Estimated by a model fitted to DFT

Compound  Functional  Remark  Work of separation [J/m²]
Ti3AlC2 (0001) [P63/mmc]/KCuO2 (110) [Cmcm] junction  ML-predicted r2SCAN+rVV10  this method failed a lab check: work of separation  6.45
F-43m TiPtSn(110) on Cmcm La3TaO7(001)  ML-predicted r2SCAN+rVV10  -  1.69
P213 CoSi(110) on Fd-3m LiZn(100)  ML-predicted r2SCAN+rVV10  -  2.35
Pb(001) on C(111) (diamond structure)  ML-predicted r2SCAN+rVV10  this method failed its lab check  0.52
Ta2Ni (110) [I4/mcm]/CdS (111)A [F-43m] junction  ML-predicted r2SCAN+rVV10  this method failed a lab check: work of separation  2.92
HfC (100) [Fm-3m]/Bi2TeO6 (010) [Cmce] junction  ML-predicted r2SCAN+rVV10  this method failed a lab check: work of separation  2.41
Rh (110) [Fm-3m]/InGaAs2 (100) [P-4m2] [zincblende (110)] junction  ML-predicted r2SCAN+rVV10  this method failed a lab check: work of separation  3.39
TiAlN2 (110) [P4/mmm] [rock salt (100)]/W (110) [Im-3m] junction  ML-predicted r2SCAN+rVV10  -  2.56
Pm-3m TiIr3(100) on P63mc ZnO(11-20)  ML-predicted r2SCAN+rVV10  this method failed a lab check: work of separation  3.16
YAg (111) [Pm-3m]/Hf3AlN (010) [Cmcm] junction  ML-predicted r2SCAN+rVV10  -  3.06
LiGa (111) [Fd-3m]/YOF (0001) [R-3m] junction  ML-predicted r2SCAN+rVV10  this method failed a lab check: work of separation  0.52
Pd (111) on top of rock salt-structured NbC (110)  ML-predicted r2SCAN+rVV10  this method has passed no lab check, and failed one on pairs that react  4.21
In (110) [I4/mmm]/Cr3C (001) [Pnma] junction  ML-predicted r2SCAN+rVV10  -  3.06
Ir (111) [Fm-3m]/ZnV2O6 (10-1) [C2/m] junction  ML-predicted r2SCAN+rVV10  this method failed a lab check: work of separation  1.22
Pmmn Cu3Al(100) on P4/mmm FePd(001)  ML-predicted r2SCAN+rVV10  -  3.46
Pm-3m BaZrO3(100) on I-42d MgSiAs2(101)  ML-predicted r2SCAN+rVV10  -  1.02